Properties predicted by machine learning (not first-principles results):

* GaScO3 [P4mm, #99]: ML-r2SCAN + SOC spin splitting ΔE_VB 0.02 meV
* BaZn5La6 [Cmmm, #65]: ML-r2SCAN width of the hyperbolic region 0.000 eV
* ZnPtPd [Pm, #6]: ML-r2SCAN D(E_F) 0.402 per eV per atom
* Zr3NiPt2ZnIn2 [Amm2]: ML-r2SCAN Debye temperature 314 K